Estimates only: a machine-learned model predicted what each named method would give, and no value below is a calculation or measurement. Some random noise has been added.

At the ML-predicted r2SCAN level, the segregation energy per atom (most stable interface position minus a position inside the semiconductor) for an interstitial Pt atom in the interfacial region of niobium digermanide (CrSi2 type)/germanium(110) (remark: an idealized interface) is -2.0 eV.
Method: ML-predicted r2SCAN; property: interface segregation energy (referenced to the dopant inside the semiconductor, negative if the best interface site attracts it); structure: substitutional Ge at the boundary between silicon(001) and a film of tungsten disilicide (remark: an idealized interface); value: 0.32 eV.
In the case of substitutional Se in the interfacial region of ruthenium/germanium(111) (remark: an idealized interface), the segregation energy (negative when the best interface site is more stable than a site inside the semiconductor) from ML-predicted r2SCAN is about -2.5 eV.
Property: segregation energy (best interface site versus semiconductor bulk, negative values favour pile-up); system: a single C atom replacing Ge in the interfacial region of thallium/germanium(001) (remark: an idealized interface); ML-predicted r2SCAN value: -0.3 eV.
Question: For a substitutional Zn atom at the interface that silicon(111) forms with PtSn (remark: an idealized interface), what is the dopant segregation energy in ML-predicted r2SCAN? Answer: -1.60 eV.
The short answer is that the ML-predicted r2SCAN best-site segregation energy for H at an interstitial site at the interface between indium and silicon(110) (remark: an idealized interface) is -0.9 eV.
Estimated interface segregation energy (referenced to the dopant inside the semiconductor, negative if the best interface site attracts it) for the Mg-on-Ge substitution sitting between the nickel monosilicide film and the germanium(110) surface (remark: an idealized interface) (ML-predicted r2SCAN): -1.6 eV.
